crystalline NbHfC2 in contact with HfSiO4; ML-DFT-r2SCAN (remark: a learned potential made the glass); W_sep (unrelaxed) 1.23 J/m²
a-Y0.75In0.25O1.5; ML-r2SCAN with HSE06's shift (remark: a learned potential made the glass; this method failed a lab check); predicted Tauc optical gap 4.03 eV
yttrium scandium oxide (Y3ScO6) (#36), gallium incorporated on the oxygen sublattice; ML-r2SCAN with HSE06 band edges (remark: further charges may be stable); donor level (+1/0) above E_v 3.49 eV
(110) KMgHF2 surface (#10); ML-RPBE; hydrogen adsorption energy calculated with the RPBE functional 1.11 eV
amorphous Si43Mg40Cu17 oxide; ML-DFT-r2SCAN (remark: a learned potential made the glass); formation energy per atom (ΔE_f) -2.75 eV/atom
a-W0.6Sr0.23Ge0.17O2.37; ML-r2SCAN+rVV10 (remark: a learned potential made the glass); Young's modulus E 38.7 GPa
Bi (R-3m), dilute Sb solute; ML-r2SCAN+rVV10; solution energy referenced to the solute's elemental chemical potential 0.09 eV
Zn0.6875Cd0.3125Se/Zn0.75Mg0.25Se0.9375Te0.0625 on Zn0.75Cd0.25Se(001); ML-HSE06 + spin-orbit coupling (remark: this method failed a lab check); E_v(Zn0.6875Cd0.3125Se) - E_v(Zn0.75Mg0.25Se0.9375Te0.0625) 0.07 eV
Rh2FeBi intermetallic (#225), neutral rhodium vacancy, rhodium-rich environment; ML-DFT-r2SCAN; E_f -0.17 eV
GeS2 (#137), antimony incorporated on the germanium sublattice; ML-DFT-HSE06 (remark: further charges may be stable); donor level (+1/0) above E_v 1.21 eV
Y4AsP2S (#10); ML-DFT-r2SCAN; bulk modulus K 90 GPa
amorphous SiO2/HfO2 with an oxide layer of 50% In and 50% Pa; ML-DFT-r2SCAN (remark: a learned potential made the glass; this method failed a lab check; the HfO2 is largely crystalline); V_th shift -0.138 V
uranium vanadium nitride (UVN2) (#62), (101) facet; ML-DFT-r2SCAN; surface energy 2.08 J/m²
iron nickel silicide (Fe3Ni5Si) (#123); ML-DFT-r2SCAN; G 88 GPa
Pmc21 InGaN2(100) [wurtzite (11-20)] on I4/mmm Bi2O2Se(101); ML-r2SCAN+rVV10 with HSE06 band edges; E_v(InGaN2) - E_v(Bi2O2Se) -0.11 eV
ZrSiSe–ZrS2 monolayer interface; ML-r2SCAN+rVV10 with HSE06 band edges (remark: this method failed a lab check); Schottky barrier Φ_n 0.28 eV